Machine-learning estimates, not calculations

SiC (F-43m), Be migration by the interstitial mechanism, 3C, charge 0 by estimated r²SCAN => migration barrier 2.17 eV